Estimates for ideal, clean interfaces

## TaSb2(001)/Y6WO12(10-11) interface
estimated r2SCAN+rVV10 results
remark: this method failed a lab check: work of separation
work of separation W_sep: 2.3 J/m²

## V3Sn(111)/CaO2H2(0001) interface
estimated r2SCAN+rVV10 results
remark: this method failed a lab check: work of separation
work of separation W_sep: 0.9 J/m²

## NbPd3(112)/FeRh(111) interface
estimated r2SCAN+rVV10 results
work of separation W_sep: 3.6 J/m²

## YRh2(111)/MoSi2(110) interface
estimated r2SCAN+rVV10 results
work of separation W_sep: 3.5 J/m²

## TaB(010)/Ti4O5(101) interface
estimated r2SCAN+rVV10 results
work of separation W_sep: 4.4 J/m²

## Nb4AlC3(0001)/NdZn(100) interface
estimated r2SCAN+rVV10 results
work of separation W_sep: 3.4 J/m²

## I4/mmm NbPd3(001) on Pm-3m NbIr3(100)
estimated r2SCAN+rVV10 results
work of separation W_sep: 7 J/m²

## FePt(001)/HfRu(110) interface
estimated r2SCAN+rVV10 results
work of separation W_sep: 4.9 J/m²

## P63/mcm Hf5Al3N(10-10) on P-6m2 TaN(10-11)
estimated r2SCAN+rVV10 results
work of separation W_sep: 3.8 J/m²

## corundum-type Al2O3(01−12)–Cu3Au(111) interface
estimated r2SCAN+rVV10 results
remark: this method failed a lab check: a work of adhesion's change between two substrates
work of separation W_sep: 1.2 J/m²

## Pt(001) on B-ended MoB2(0001) (rhombohedral MoB2 structure)
estimated r2SCAN+rVV10 results
remark: this method has passed no lab check, and failed one on pairs that react
work of separation W_sep: 4.6 J/m²

## TaSi2(10-11)/ThNi2(0001) interface
estimated r2SCAN+rVV10 results
work of separation W_sep: 4.7 J/m²

## PtSe2(0001)/Li2Te(111) interface
estimated r2SCAN+rVV10 results
remark: this method failed a lab check: work of separation
work of separation W_sep: 0.4 J/m²

## Rh(100)/RuP2(010) interface
estimated r2SCAN+rVV10 results
remark: this method failed a lab check: work of separation
work of separation W_sep: 4.1 J/m²

## Al(111)/ZrB2(0001) interface
estimated r2SCAN+rVV10 results
work of separation W_sep: 3.6 J/m²

## PrBr3(10-10)/BaAl2O4(0001) interface
estimated r2SCAN+rVV10 results
work of separation W_sep: 0.4 J/m²

## P63/mmc Be(10-10) on I4/mcm Nb5Ge3(110)
estimated r2SCAN+rVV10 results
work of separation W_sep: 4.1 J/m²

## Ce(001) on AlF3(01−12) (rhombohedral trifluoride structure)
estimated r2SCAN+rVV10 results
remark: this method failed a lab check: a work of adhesion's change between two substrates
work of separation W_sep: 1 J/m²

## Ru(0001)/Ca4As2O(001) interface
estimated r2SCAN+rVV10 results
remark: this method failed a lab check: work of separation
work of separation W_sep: 1.7 J/m²

## Ta2AlC(0001)/SiC(111)A (F-43m) interface
estimated r2SCAN+rVV10 results
remark: this method failed a lab check: work of separation
work of separation W_sep: 5.3 J/m²

## Hf2Si(101)/Sm2O2Te(101) interface
estimated r2SCAN+rVV10 results
remark: this method failed a lab check: work of separation
work of separation W_sep: 1.7 J/m²

## TeO3(10-11)/Na3P(10-10) interface
estimated r2SCAN+rVV10 results
work of separation W_sep: 2.4 J/m²

## CeO2(110)–Mo(110) interface
estimated r2SCAN+rVV10 results
remark: this method failed a lab check: a work of adhesion's change between two substrates
work of separation W_sep: 2.3 J/m²

## PrPt2(100)/Cu3NbSe4(100) interface
estimated r2SCAN+rVV10 results
remark: this method failed a lab check: work of separation
work of separation W_sep: 1.8 J/m²

## α-cristobalite-type SiO2(111)–Be(0001) interface
estimated r2SCAN+rVV10 results
remark: this method failed a lab check: a work of adhesion's change between two substrates
work of separation W_sep: 0.5 J/m²

## CaZrO3(001)/RbBr(110) interface
estimated r2SCAN+rVV10 results
work of separation W_sep: 0.5 J/m²

## TaAs(103)/monoclinic HfO2(10-1) interface
estimated r2SCAN+rVV10 results
remark: this method failed a lab check: work of separation
work of separation W_sep: 1 J/m²

## ZrRu(100)/TiSe(10-10) interface
estimated r2SCAN+rVV10 results
work of separation W_sep: 3 J/m²

## Cu3Ge(001)/NaN3(11-20) interface
estimated r2SCAN+rVV10 results
remark: this method failed a lab check: work of separation
work of separation W_sep: 0.5 J/m²

## PtAs2(110)/AlSb(110) interface
estimated r2SCAN+rVV10 results
work of separation W_sep: 1.4 J/m²

## Pa-3 MgSe2(100) on Cmcm CaPtO3(011)
estimated r2SCAN+rVV10 results
work of separation W_sep: 1.3 J/m²

## V5Si3(101)/Cu3Ge(100) interface
estimated r2SCAN+rVV10 results
work of separation W_sep: 3.2 J/m²